{"formula": "IrS2", "sg": "P-1", "xc": "ML-r2SCAN+rVV10", "remark": "without LO-TO splitting", "highest-frequency Γ mode without LO–TO splitting [cm-1]": 444}